Surrogate-model predictions

1. beta-gallium oxide, lanthanum substitutional on gallium complexed with an iron substitutional on gallium: ML-predicted HSE06 binding energy (positive if they attract) (Fe_Ga(+1) + La_Ga(0) → Fe_Ga–La_Ga(+1)) 0.31 eV
2. α-quartz silica in P3221, No. 154, yttrium substitutional on silicon complexed with a phosphorus substitutional on silicon: estimated HSE06 (remark: shallow levels aren't counted) transition level above valence band (+1/0) 1.15 eV
3. cubic diamond (carbon), substitutional platinum complexed with substitutional phosphorus: ML-predicted HSE06 binding energy (positive if they attract) (Fermi level at mid-gap) 0.76 eV
4. monoclinic hafnium oxide in P21/c, No. 14, indium substitutional on hafnium complexed with a carbon substitutional on hafnium: ML-predicted HSE06 (remark: shallow levels aren't counted) transition level below conduction band (-1/-3) 1.3 eV
5. IGZO in P2/m, No. 10, aluminum substitutional on zinc complexed with an aluminum substitutional on indium, compositionally ordered alloy: ML-HSE06 binding energy (positive if they attract) (between neutral defects) -0.01 eV
6. wurtzite GaN in P63mc, Nb on Ga's site next to interstitial Be: surrogate HSE06 (remark: shallow levels aren't counted) transition level above valence band (+4/+3) 1.22 eV
7. 3C-silicon carbide, In_i migration, 1+ charge state: estimated r2SCAN migration barrier 2.02 eV
8. theta-alumina in C2/m, No. 12, interstitial manganese atom complexed with a calcium substitutional on aluminum: ML-predicted HSE06 (remark: shallow levels aren't counted) transition level above valence band (+1/0) 3.38 eV